Estimated by a model fitted to DFT

Ta3AlC2 (0001) on top of Sr2Sn (100) by ML-estimated r2SCAN+rVV10 (remark: this method failed a lab check: work of separation) → work of separation W_sep 1.7 J/m2
Tm (10-10) on top of Ru (10-10) by ML-estimated r2SCAN+rVV10 → work of separation W_sep 4.6 J/m2
YSi (111) on top of CaTe (100) by ML-estimated r2SCAN+rVV10 (remark: this method failed a lab check: work of separation) → work of separation W_sep 0.8 J/m2
I41/a CaZnF4(101) on I-42d CuAlS2(101) by ML-estimated r2SCAN+rVV10 → work of separation W_sep 1.3 J/m2
CuAlS2 (110) on top of cubic CdS (110) by ML-estimated r2SCAN+rVV10 → work of separation W_sep 0.5 J/m2
Fd-3m LaNi2(110) on I4/mmm Mn2Au(001) by ML-estimated r2SCAN+rVV10 → work of separation W_sep 3 J/m2
Al (111) on top of SrTa2O6 (100) by ML-estimated r2SCAN+rVV10 (remark: this method failed a lab check: work of separation) → work of separation W_sep 1 J/m2
CoSi (111) on top of YRh2 (111) by ML-estimated r2SCAN+rVV10 → work of separation W_sep 3.9 J/m2
Sm (0001) on top of CuAl (10-1) by ML-estimated r2SCAN+rVV10 → work of separation W_sep 2.8 J/m2
WP2 (111) on top of Sm2O2S (0001) by ML-estimated r2SCAN+rVV10 (remark: this method failed a lab check: work of separation) → work of separation W_sep 1.3 J/m2
Na (110) on top of LaSe (100) by ML-estimated r2SCAN+rVV10 → work of separation W_sep 0.4 J/m2
P63/mmc Li3P(0001) on P-62m CaAgAs(10-10) by ML-estimated r2SCAN+rVV10 → work of separation W_sep 1.4 J/m2
I41md NbP(101) on C2/m As2Te3(201) by ML-estimated r2SCAN+rVV10 (remark: this method failed a lab check: work of separation) → work of separation W_sep 1.3 J/m2
Ir (100) on top of tetragonal YSi2 (001) by ML-estimated r2SCAN+rVV10 → work of separation W_sep 6.7 J/m2
Pm-3m YbIn(111) on P42/mnm RuO2(110) by ML-estimated r2SCAN+rVV10 → work of separation W_sep 3.1 J/m2
W2C (010) on top of MgTe (10-10) by ML-estimated r2SCAN+rVV10 (remark: this method failed a lab check: work of separation) → work of separation W_sep 1.8 J/m2
Ir4Si5 (100) on top of Ge (111) by ML-estimated r2SCAN+rVV10 (remark: this method failed a lab check: work of separation) → work of separation W_sep 2 J/m2
hexagonal CdSe (0001)A on top of KPrS2 (0001) by ML-estimated r2SCAN+rVV10 → work of separation W_sep 0.3 J/m2
VB2 (10-11) on top of Au (110) by ML-estimated r2SCAN+rVV10 → work of separation W_sep 2.6 J/m2
YIr2 (110) on top of Sc3InN (110) by ML-estimated r2SCAN+rVV10 → work of separation W_sep 3.5 J/m2
CuAu (101)–cubic perovskite-structured SrVO3 (110) interface by ML-estimated r2SCAN+rVV10 (remark: this method has passed no lab check, and failed one on pairs that react) → work of separation W_sep 0.9 J/m2
I-4 Zr3Te(110) on Pm-3m YbIn(100) by ML-estimated r2SCAN+rVV10 → work of separation W_sep 3 J/m2
Pm-3m TiRe(110) on P4/mmm NbIr(110) by ML-estimated r2SCAN+rVV10 → work of separation W_sep 5.6 J/m2
PdTe (0001) on top of Sr2GeSe4 (010) by ML-estimated r2SCAN+rVV10 (remark: this method failed a lab check: work of separation) → work of separation W_sep 0.8 J/m2